Task: estimate the ML-r2SCAN+rVV10 result for a Ti6O(0001) [P-31c]/indium monoselenide (0001) [P63/mmc] junction (remark: this method failed a lab check).
Answer: work of separation W_sep 2.25 J/m^2

Q: What does ML-r2SCAN+rVV10 give for a magnesium stannide (111) [Fm-3m]/MgSe2(100) [Pa-3] junction (remark: this method failed a lab check)?
A: The work of separation W_sep is 0.92 J/m^2.